| Formula | Space group | Case | Theory | Remark | Result |
|---|---|---|---|---|---|
| interface between Rh and AlGaAs<sub>2</sub>(110) | - | - | ML-r2SCAN | - | interfacial energy -0.30 J m-2 |
| cubic Y<sub>4</sub>AuCu<sub>3</sub> | Im-3m | (110) slab | ML-r2SCAN | - | surface formation energy 1.13 J m-2 |
| tetragonal BaLu<sub>2</sub>PdO<sub>5</sub> | P4/mbm | - | ML-r2SCAN | without LO-TO splitting | maximum zone-center phonon frequency (no LO-TO splitting) 718 cm⁻¹ |
| trigonal Hf<sub>3</sub>Zr<sub>2</sub>CoSb<sub>2</sub>As | P-3m1 | (10-10) slab | ML-r2SCAN | - | work function 4.08 eV |
| Hf<sub>2</sub>S(0001)/BiAlO<sub>3</sub>(11-20) interface | - | - | ML-r2SCAN+rVV10 with HSE06 band edges | this method failed a lab check | electron Schottky barrier 0.65 eV |
| interface between CrCo<sub>2</sub>Ga and GaN(10-10) | - | - | ML-r2SCAN with HSE06 band edges | this method failed a lab check | electron Schottky barrier 0.99 eV |
| Ra2La4Pa2In2O15 | P-1 | - | ML-r2SCANh | without LO-TO splitting | maximum zone-center phonon frequency (no LO-TO splitting) 678 cm⁻¹ |
| orthorhombic BaSiN<sub>2</sub> | Cmce | phosphorus substituting for silicon | ML-r2SCAN with HSE06 band edges | further charges may be stable | ε(0/−1) − E<sub>v</sub> 3.54 eV |
| interface between Re<sub>2</sub>P and SiGe(001) | - | - | ML-r2SCAN with HSE06 band edges | this method failed a lab check | electron Schottky barrier 0.70 eV |
| NaPaO3 | R3c | Na and Pa on each other's sites, charge: 0 | ML-r2SCAN | - | E<sub>f</sub> (close antisite pair) 2.63 eV |
| CdS<sub>1−x</sub>Se<sub>x</sub> (x = 0.125)–In<sub>0.25</sub>Al<sub>0.125</sub>Ga<sub>0.625</sub>As heterointerface, coherently strained to (001)-oriented GaAs | - | - | ML-HSE06+SOC | this method failed a lab check | valence band offset (CdS<sub>0.875</sub>Se<sub>0.125</sub> relative to In<sub>0.25</sub>Al<sub>0.125</sub>Ga<sub>0.625</sub>As) -1.25 eV |
| a-Al<sub>2</sub>O<sub>3</sub>–NiPd interface, with 7 interfacial O atoms per nm² | - | - | ML-r2SCAN | a learned potential made the glass; this method failed a lab check | WF_eff 6.24 eV |
| NbS<sub>2</sub> contact to monolayer WSe<sub>2</sub> | - | - | ML-r2SCAN+rVV10 | - | unrelaxed work of adhesion 0.36 J m-2 |
| tetragonal SrLa<sub>2</sub>Ga<sub>2</sub>O<sub>7</sub> | I4/mmm | temperature: 300 K | ML-r2SCAN | - | κ<sub>L</sub> (isotopically pure) 4.0 W/(m K) |
| cubic Zr<sub>7</sub>Ti<sub>7</sub>AlFe<sub>28</sub>Ag<sub>5</sub> | F-43m | - | ML-r2SCAN | - | E<sub>form</sub> -0.09 eV atom⁻¹ |
| monoclinic RbBiFeO<sub>3</sub> | P2<sub>1</sub>/m | - | ML-r2SCAN+U | - | predicted electronic band gap 1.54 eV |